LiAlGe2P4 (space group Pc), at 300 K | ML-r²SCAN+rVV10 | heat capacity weighted anharmonic linewidth percent of frequency 0.5
monoclinic InGaAl₂S₆ (space group C2/c), calculated at 300 K | ML-r²SCAN+rVV10 | heat capacity weighted anharmonic linewidth percent of frequency 2.8
AuGa$_3$LuNO$_8$Tc (space group Pnma), T/K = 300 | ML-DFT (r2SCAN) | heat capacity weighted anharmonic linewidth percent of frequency 1.6
As$_2$Si$_3$Tc (space group P1), T/K = 300 | ML-DFT (r2SCAN) | heat capacity weighted anharmonic linewidth percent of frequency 0.5
Li3AlP2 (space group Ia-3), at 300 K | ML-DFT (r2SCAN) | heat capacity weighted anharmonic linewidth percent of frequency 2.3
PtBaSr$_{3}$O$_{6}$ (space group R$\bar{3}$c), evaluated at temperature T = 300 K | ML-DFT (r2SCAN) | heat capacity weighted anharmonic linewidth percent of frequency 2.3
Ba2Hf3O8 (space group C2/m), at 300 K | ML-DFT (r2SCAN) | heat capacity weighted anharmonic linewidth percent of frequency 2.2
orthorhombic BiCaInS₄ (space group Pnma, #62), calculated at 300 K | ML-r²SCAN+rVV10 | heat capacity weighted anharmonic linewidth percent of frequency 3.2
B$_3$BiO$_9$Sr$_3$ (space group R$\bar{3}$), T/K = 300 | ML-DFT (r2SCAN) | heat capacity weighted anharmonic linewidth percent of frequency 6.6
lead molybdenum chloride PbMoCl$_6$ (space group C2/c), T/K = 300 | ML-r²SCAN+rVV10 | heat capacity weighted anharmonic linewidth percent of frequency 6.2
GdMnOSb (space group P4/nmm), T/K = 300 | ML-DFT (r2SCAN) | heat capacity weighted anharmonic linewidth percent of frequency 1.5
Ga$_2$Hf$_2$MgO$_{11}$V$_2$ (space group Cmcm), T/K = 300 | ML-r²SCAN+U | heat capacity weighted anharmonic linewidth percent of frequency 1.9